{"formula": "Lu5W2N5", "sg": "No. 139", "xc": "ML-HSE", "estimated band gap [eV]": 0.0}
{"formula": "NaNpAlCdO10", "sg": "No. 146", "xc": "ML-HSE", "estimated band gap [eV]": 3.2}
{"formula": "Pd5Si2F2", "sg": "No. 4", "xc": "ML-HSE", "estimated band gap [eV]": 0.0}
{"formula": "KAsO3", "sg": "R-3", "xc": "ML-HSE06+D3", "estimated band gap [eV]": 5.4}
{"formula": "CeH2F4", "sg": "No. 10", "xc": "ML-HSE", "estimated band gap [eV]": 3.6}
{"formula": "Li2CaMn2Cu2Br12", "sg": "No. 4", "xc": "ML-DD-r2SCANH", "estimated band gap [eV]": 2.0}
{"formula": "LaAl3(BO3)4", "sg": "No. 155", "xc": "ML-HSE", "estimated band gap [eV]": 7.0}
{"formula": "RbMg4AsP2", "sg": "P-1", "xc": "ML-HSE", "estimated band gap [eV]": 2.1}
{"formula": "K2Tl3In4Ag4Bi2F30", "sg": "No. 47", "xc": "ML-HSE", "estimated band gap [eV]": 0.1}
{"formula": "Sr2NbWO6", "sg": "No. 87", "xc": "ML-HSE", "estimated band gap [eV]": 0.5}
{"formula": "H12C7O3", "sg": "P21", "xc": "ML-HSE", "estimated band gap [eV]": 6.6}
{"formula": "MgCa3Se4", "sg": "No. 121", "xc": "ML-QSGW", "estimated band gap [eV]": 5.4}
{"formula": "MgSeO3·3H2O", "sg": "No. 198", "xc": "ML-HSE", "estimated band gap [eV]": 6.7}
{"formula": "HfCr2O8", "sg": "No. 65", "xc": "ML-HSE", "estimated band gap [eV]": 3.0}
{"formula": "Cd2ScSbO6", "sg": "No. 146", "xc": "ML-HSE", "estimated band gap [eV]": 3.6}
{"formula": "KLiO", "sg": "No. 64", "xc": "ML-HSE", "estimated band gap [eV]": 4.2}
{"formula": "lanthanum monosilicate", "sg": "No. 20", "xc": "ML-DD-r2SCANH with spin-orbit coupling", "estimated band gap [eV]": 7.4}
{"formula": "Mg2Ti2N", "sg": "No. 164", "xc": "ML-HSE", "estimated band gap [eV]": 0.0}
{"formula": "NaTiVZn2Se5S", "sg": "No. 2", "xc": "ML-HSE", "estimated band gap [eV]": 1.1}
{"formula": "Cd3MnS4", "sg": "No. 215", "xc": "ML-HSE", "estimated band gap [eV]": 2.4}
{"formula": "K3CuSbCO5", "sg": "No. 72", "xc": "ML-HSE", "estimated band gap [eV]": 2.7}
{"formula": "CsLiSc2Te4", "sg": "P-3m1", "xc": "ML-HSE", "estimated band gap [eV]": 1.4}
{"formula": "Ir2BrCl5", "sg": "No. 8", "xc": "ML-HSE", "estimated band gap [eV]": 2.7}
{"formula": "Ga2HfTaN5", "sg": "Pmc21", "xc": "ML-HSE", "estimated band gap [eV]": 2.0}
{"formula": "AsWB4", "sg": "No. 187", "xc": "ML-HSE", "estimated band gap [eV]": 0.0}
{"formula": "Ca5NpN5", "sg": "No. 12", "xc": "ML-HSE", "estimated band gap [eV]": 1.3}
{"formula": "CsSn2MoF8", "sg": "No. 2", "xc": "ML-HSE", "estimated band gap [eV]": 3.6}
{"formula": "Hf2Si2Ge2Ir4Pd", "sg": "Immm", "xc": "ML-HSE", "estimated band gap [eV]": 0.0}
{"formula": "ScIn9As2S12", "sg": "Cccm", "xc": "ML-G0W0 with spin-orbit coupling", "estimated band gap [eV]": 1.4}
{"formula": "K2SrMg2F8", "sg": "No. 166", "xc": "ML-HSE", "estimated band gap [eV]": 9.0}
{"formula": "As3P3Rh2O18", "sg": "P21", "xc": "ML-HSE", "estimated band gap [eV]": 2.9}
{"formula": "Li31CdAsO7Cl16", "sg": "P4mm", "xc": "ML-HSE", "estimated band gap [eV]": 3.0}